ML-DFT (r2SCAN) predicts that amorphous molybdenum-silicon-boron (56 at.% Mo, 17 at.% Si and 27 at.% B, density 2.455 g/cm³) (remark: a learned potential made the glass) has a static dielectric constant of 17.1.

ML-r²SCAN and r²SCAN+rVV10 predicts that Al₇Se₁₀ (R32) has a static dielectric constant of 8.0.

ML-r²SCAN+rVV10 with HSE06 band edges predicts that orthorhombic NbB (010) on top of orthorhombic Na₂S₅ (110) (remark: this method failed a lab check) has an electron barrier of 1.51 eV.

ML-r²SCAN+rVV10 with HSE06 band edges gives the cubic GaSb (110)/orthorhombic CdP₂ (100) interface a valence offset (film less substrate) of 0.88 eV.

ML-r²SCAN with HSE06 band edges gives a niobium-on-terbium antisite defect in M-fergusonite TbNbO₄ (at the allowed chemical potentials that minimize its formation energy) (remark: further charges may be stable) a formation energy with Fermi level in mid gap of -0.49 eV.

ML-r²SCAN with HSE06 band edges predicts that MgIn on ZnO(10-10) (remark: this method failed a lab check) has an electron barrier of -0.23 eV.

ML-DFT (r2SCAN) gives a Mg₄Cu₃Ca₂(0001) slab (P312) a work function of 3.06 eV.

ML-r²SCAN+rVV10 with HSE06 band edges predicts that I4/mcm Zr2Ni(101) on P21/m P2O5(001) (remark: this method failed a lab check) has an electron barrier of 2.07 eV.

ML-DFT (r2SCAN) predicts that amorphous Nb77Mo23 oxide (remark: a learned potential made the glass) has a static dielectric constant of 21.6.

an ML model of a learned potential predicts that amorphous La59Si41 oxynitride with 16% N has a density of 5.09 g/cm³.

ML-DFT (r2SCAN) gives ZrRuRh₂B (P4/mmm) a shear modulus of 120 GPa.

ML-DFT (r2SCAN) predicts that Nb₃Mo deposited on HfO₂ (remark: a learned potential made the glass) has a unrelaxed work of separation of 3.03 J/m².